Estimates from a network trained on simulations (not simulated directly).

We ran ML-r2SCAN on amorphous Ga<sub>29</sub>Sb<sub>30</sub>Se<sub>32</sub>S<sub>9</sub> (remark: a learned potential made the glass) and found that its static k value is 21.
We ran ML-r2SCAN on amorphous 33.6Y<sub>2</sub>O<sub>3</sub>·60.1SiO<sub>2</sub>·6.3Al<sub>2</sub>O<sub>3</sub> (remark: a learned potential made the glass) and found that its static k value is 11.
When amorphous 64.6SiO<sub>2</sub>·29.6CaO·5.8B<sub>2</sub>O<sub>3</sub> is calculated with ML-r2SCAN (remark: a learned potential made the glass), the static k value is 6.4.
We ran ML-r2SCAN on amorphous Sn66Zn22Mg12 oxide (remark: a learned potential made the glass) and found that its static k value is 14.
When amorphous Si<sub>0.94</sub>Ge<sub>0.06</sub>O<sub>0.511</sub>N<sub>0.992</sub> is calculated with ML-r2SCAN (remark: a learned potential made the glass), the static k value is 7.2.
When amorphous 63.9SiO<sub>2</sub>·16.3K<sub>2</sub>O·14.3Ta<sub>2</sub>O<sub>5</sub>·5.4Al<sub>2</sub>O<sub>3</sub> is calculated with ML-r2SCAN (remark: a learned potential made the glass), the static k value is 7.0.
When amorphous 47.6HfO<sub>2</sub>·19Al<sub>2</sub>O<sub>3</sub>·33.3SiO<sub>2</sub> is calculated with ML-r2SCAN (remark: a learned potential made the glass), the static k value is 10.
We ran ML-r2SCAN on amorphous Zr89W8Ba3 oxide (remark: a learned potential made the glass) and found that its static k value is 22.
When amorphous Zr<sub>0.87</sub>Y<sub>0.13</sub>O<sub>0.928</sub>N<sub>0.672</sub> is calculated with ML-r2SCAN (remark: a learned potential made the glass), the static k value is 28.
We ran ML-r2SCAN on amorphous In<sub>41</sub>Se<sub>53</sub>S<sub>6</sub> (remark: a learned potential made the glass) and found that its static k value is 18.
When amorphous Ga55Sn36Zn9 oxide is calculated with ML-r2SCAN (remark: a learned potential made the glass), the static k value is 13.
We ran ML-r2SCAN on amorphous 58.8ZrO<sub>2</sub>·34.2MgO·7Nb<sub>2</sub>O<sub>5</sub> (remark: a learned potential made the glass) and found that its static k value is 21.